Neural-network predictions for known or invented materials (not calculations):

| Crystal | Space group | Case | Theory | Remark | Result |
|---|---|---|---|---|---|
| cubic CsTlGe2Te3 | P2_13, #198 | missing Te atom, defect formation energy minimized over growth conditions | ML-r²SCAN with HSE06 band edges | further charges may be stable | formation energy with Fermi level in mid gap 1.34 eV |
| trigonal AgZnAlF6 | P-31c, #163 | substitutional In on the Zn site, defect formation energy minimized over growth conditions | ML-r²SCAN with HSE06 band edges | further charges may be stable | formation energy with Fermi level in mid gap 1.22 eV |
| orthorhombic strontium orthoplumbate | Pbam, #55 | substitutional N on the O site, defect formation energy minimized over growth conditions | ML-r²SCAN with HSE06 band edges | further charges may be stable | formation energy with Fermi level in mid gap 4.06 eV |
| tetragonal Tl4Sr8AlNb10ReO40 | P4/m, #83 | Re-on-Sr antisite defect, defect formation energy minimized over growth conditions | ML-r²SCAN with HSE06 band edges | further charges may be stable | formation energy with Fermi level in mid gap 1.47 eV |
| monoclinic Cu2ZnSiTeS3 | Cm, #8 | substitutional Al on the Zn site, defect formation energy minimized over growth conditions | ML-r²SCAN with HSE06 band edges | further charges may be stable | formation energy with Fermi level in mid gap 1.03 eV |
| Zn3BeSe4 | P-43m | Be vacancy, in the growth that favours it most | ML-r²SCAN+rVV10 with HSE06 band edges | further charges may be stable | formation energy with Fermi level in mid gap 0.46 eV |
| triclinic CuAlGeSiP4 | P-1, #2 | missing Cu atom, defect formation energy minimized over growth conditions | ML-r²SCAN with HSE06 band edges | further charges may be stable | formation energy with Fermi level in mid gap 0.74 eV |
| tetragonal Mg2Cd3TeS4 | I-4m2, #119 | substitutional Ni on the Cd site | an ML model of the study of a defect (r²SCAN+rVV10, against HSE06's band edges, with one trapped carrier's self-interaction removed) | further charges may be stable | defect's formation energy in mid-gap, under the growth that favours it 0.63 eV |
| orthorhombic AuGeSe3 | Pbcn, #60 | substitutional Si on the Au site, defect formation energy minimized over growth conditions | ML-r²SCAN+rVV10 with HSE06 band edges | further charges may be stable | formation energy with Fermi level in mid gap 1.40 eV |
| t-zirconia | - | As interstitial defect, defect formation energy minimized over growth conditions | ML-r²SCAN with HSE06 band edges | further charges may be stable | formation energy with Fermi level in mid gap 4.66 eV |
| P2S2Se | R-3m | interstitial Fe | an ML model of the study of a defect (r²SCAN+rVV10, against HSE06's band edges) | further charges may be stable | defect's formation energy in mid-gap, under the growth that favours it 1.52 eV |
| SrY2O4 | P21/c | interstitial Y, in the growth that favours it most | ML-r²SCAN with HSE06 band edges | further charges may be stable | formation energy with Fermi level in mid gap 1.02 eV |
| AuSbS | Pca21 | P on S's site, in the growth that favours it most | ML-r²SCAN+rVV10 with HSE06 band edges | further charges may be stable | formation energy with Fermi level in mid gap 0.75 eV |
| cubic magnesium indium oxide | Fd-3m, #227 | substitutional Ga on the Mg site, defect formation energy minimized over growth conditions | ML-r²SCAN with HSE06 band edges | further charges may be stable | formation energy with Fermi level in mid gap -1.36 eV |
| tetragonal RaCa3Ti4O12 | I4mm, #107 | missing Ca atom, defect formation energy minimized over growth conditions | ML-r²SCAN with HSE06 band edges | further charges may be stable | formation energy with Fermi level in mid gap 1.01 eV |
| monoclinic Cu2ZnGeTeS3 | Cm, #8 | substitutional Ca on the Cu site | an ML model of the study of a defect (r²SCAN, against HSE06's band edges) | further charges may be stable | defect's formation energy in mid-gap, under the growth that favours it 1.83 eV |
| In2S3 | Ia-3 | interstitial S, in the growth that favours it most | ML-r²SCAN with HSE06 band edges | further charges may be stable | formation energy with Fermi level in mid gap 1.03 eV |
| cubic Li6Dy3Sb5O16 | I-43m, #217 | O-on-Sb antisite defect, defect formation energy minimized over growth conditions | ML-r²SCAN with HSE06 band edges | further charges may be stable | formation energy with Fermi level in mid gap 4.84 eV |
| monoclinic La2ScAlO6 | P2_1/c, #14 | substitutional Ag on the Al site, defect formation energy minimized over growth conditions | ML-r²SCAN with HSE06 band edges | further charges may be stable | formation energy with Fermi level in mid gap 1.41 eV |
| monoclinic CdSiAsP | Cc, #9 | H interstitial defect, defect formation energy minimized over growth conditions | ML-r²SCAN with HSE06 band edges | further charges may be stable | formation energy with Fermi level in mid gap 1.62 eV |
| BaIn2P2 | P63/mmc | Ba vacancy, in the growth that favours it most | ML-r²SCAN with HSE06 band edges | further charges may be stable | formation energy with Fermi level in mid gap 0.49 eV |
| triclinic Hf7ZrO16 | P1, #1 | substitutional Mg on the O site, defect formation energy minimized over growth conditions | ML-r²SCAN with HSE06 band edges | further charges may be stable | formation energy with Fermi level in mid gap 1.75 eV |
| monoclinic FrLiCdO2 | C2/m, #12 | missing O atom | an ML model of the study of a defect (r²SCAN, against HSE06's band edges) | further charges may be stable | defect's formation energy in mid-gap, under the growth that favours it 0.41 eV |
| triclinic barium hexatitanate | P-1, #2 | substitutional Al on the Ti site | an ML model of the study of a defect (r²SCAN, against HSE06's band edges) | further charges may be stable | defect's formation energy in mid-gap, under the growth that favours it 0.54 eV |